Surrogate-model predictions

α-quartz germanium dioxide, Te–Cl complex (TeO–ClO) by ML-predicted HSE06 -> binding energy (positive if they attract) (between neutral defects) 0.48 eV
4H-silicon carbide (P63mc, No. 186), Fe in an interstitial position complexed with vanadium incorporated on the Si sublattice by ML-HSE06 -> binding energy (positive if they attract) (vanadium_Si(0) + Fe_i(+1) → vanadium_Si–Fe_i(+1)) 0.96 eV
diamond (carbon), Fe–Ge complex (Fe_i–Ge_C) by ML-estimated HSE06 (remark: shallow levels aren't counted) -> transition level above valence band (+2/+1) 0.85 eV
Cu2O (Pn-3m), Br migration by the interstitial mechanism, cuprite, charge -1 by surrogate HSE06 -> migration barrier 0.23 eV
IGZO (P2/m, No. 10), Zn–Sr complex (ZnGa–SrZn), an ordered alloy by ML-predicted HSE06 -> binding energy (positive if they attract) (between neutral defects) 0.17 eV
beta-gallium oxide, vacancy–Ni complex (VGa–NiGa) by surrogate HSE06 -> binding energy (positive if they attract) (between neutral defects) 0.94 eV
cubic boron arsenide, O–Al complex (O_i–Al_B) by ML-HSE06 -> binding energy (positive if they attract) (between neutral defects) 0.18 eV
cubic aluminum arsenide, Ga–C complex (GaAl–CAs) by ML-predicted HSE06 -> binding energy (positive if they attract) (Fermi level at the conduction band's bottom) -0.02 eV
monoclinic ZrO2 (P21/c), Zn on Zr's site next to interstitial Li by ML-estimated HSE06 (remark: shallow levels aren't counted) -> transition level below conduction band (+2/+1) 4.94 eV
diamond cubic silicon (Fd-3m, No. 227), vanadium in an interstitial position complexed with a substitutional Sn atom by ML-HSE06 -> binding energy (positive if they attract) (between neutral defects) 0.12 eV
rutile titanium dioxide, Mg–I complex (MgTi–IO) by estimated HSE06 (remark: shallow levels aren't counted) -> transition level below conduction band (+1/-1) 2.56 eV
tetragonal SrTiO3 (I4/mcm), W on Ti's site next to Zr on Sr's site by estimated HSE06 -> binding energy (positive if they attract) (between neutral defects) 0.04 eV
cubic yttrium oxide (Ia-3, No. 206), N–N complex (NO–NO) by ML-HSE06 (remark: shallow levels aren't counted) -> transition level above valence band (+3/+2) 2.13 eV
o-hafnium oxide (Pca21, No. 29), F–Be complex (F_i–Be_i) by ML-predicted HSE06 -> binding energy (positive if they attract) (Be_i(+2) + F_i(-1) → Be_i–F_i(+1)) 0.78 eV
zinc-blende gallium arsenide, C–Fe complex (C_i–Fe_Ga) by estimated HSE06 -> binding energy (positive if they attract) (between neutral defects) 0.75 eV
zinc-blende indium phosphide (F-43m, No. 216), Ti–Ga complex (TiIn–GaP) by surrogate HSE06 -> binding energy (positive if they attract) (Ga_P(-1) + Ti_In(0) → Ga_P–Ti_In(-1)) 1 eV
MgO (Fm-3m), C on O's site next to interstitial F by ML-estimated HSE06 (remark: shallow levels aren't counted) -> transition level above valence band (+3/+1) 2.05 eV
sinoite (disilicon dinitride oxide), Si–vacancy complex (Si_i–Vac_N) by estimated HSE06 (remark: shallow levels aren't counted) -> transition level below conduction band (+1/0) 2.82 eV
wurtzite GaN (P63mc), Se on N's site next to interstitial C by ML-predicted HSE06 (remark: shallow levels aren't counted) -> transition level above valence band (+3/+2) 0.68 eV
α-alumina, C–Ga complex (C_i–Ga_Al) by surrogate HSE06 -> binding energy (positive if they attract) (Ga_Al(-1) + C_i(-2) → Ga_Al–C_i(-3)) 0.51 eV
alpha-beryllium oxide, P–B complex (PBe–BBe) by surrogate HSE06 -> binding energy (positive if they attract) (B_Be(+1) + P_Be(+1) → B_Be–P_Be(+2)) -0.41 eV
wurtzite aluminum nitride, Cr–La complex (Cr_i–La_Al) by ML-HSE06 -> binding energy (positive if they attract) (La_Al(0) + Cr_i(+2) → La_Al–Cr_i(+2)) 0.49 eV
fluorite ceria, Sr–O complex (SrCe–OCe) by ML-estimated HSE06 -> binding energy (positive if they attract) (O_Ce(-2) + Sr_Ce(-2) → O_Ce–Sr_Ce(-4)) 0.17 eV
h-boron nitride (P6<sub>3</sub>/mmc, No. 194), Ta substituting for B adjacent to Cu substituting for B by ML-estimated HSE06 (remark: shallow levels aren't counted) -> transition level above valence band (0/-1) 3.73 eV